Machine-learning estimates, not calculations

At the ML-estimated r2SCAN+rVV10 level, the FeB-structured ZrSi(210)/Au(111) interface (remark: this method has passed no lab check, and failed one on pairs that react) shows a work of separation of 2.52 J/m².

At the ML-estimated r2SCAN+rVV10 level, the Ti-terminated Mn5Si3-structured Ti5Si3(0001)/Pt(001) interface (remark: this method has passed no lab check, and failed one on pairs that react) shows a work of separation of 5.86 J/m².

According to ML-estimated r2SCAN+rVV10, the ScB2(10-11) (P6/mmm)/Ni3Si(100) (Pm-3m) interface has a work of separation of 4.49 J/m².

At the ML-estimated r2SCAN+rVV10 level, the Zr2Ni(110) (I4/mcm)/PrB6(111) (Pm-3m) interface shows a work of separation of 3.23 J/m².

According to ML-estimated r2SCAN+rVV10, the Co2B(101) (I4/mcm)/HfSiS(001) (P4/nmm) interface has a work of separation of 1.48 J/m².

At the ML-estimated r2SCAN+rVV10 level, the Lu(0001) (P63/mmc)/LaP(100) (Fm-3m) interface (remark: this method failed a lab check: work of separation) shows a work of separation of 2.02 J/m².

At the ML-estimated r2SCAN+rVV10 level, P213 PtAl(110) on P213 RhSi(100) shows a work of separation of 3.01 J/m².

At the ML-estimated r2SCAN+rVV10 level, Pm-3n Mo3Ge(100) on P42/mmc PtS(101) (remark: this method failed a lab check: work of separation) shows a work of separation of 2.84 J/m².

At the ML-estimated r2SCAN+rVV10 level, P-6m2 ZrTe(11-20) on Fm-3m Au(111) shows a work of separation of 1.83 J/m².

According to ML-estimated r2SCAN+rVV10, the In(110) (I4/mmm)/Mo(111) (Im-3m) interface has a work of separation of 2.92 J/m².

At the ML-estimated r2SCAN+rVV10 level, the NbGa3(001) (I4/mmm)/Cu3Au(100) (Pm-3m) interface shows a work of separation of 4.05 J/m².

At the ML-estimated r2SCAN+rVV10 level, the Bi2Al4O9(001) (Pbam)/SrTiN2(001) (P4/nmm) interface shows a work of separation of 0.91 J/m².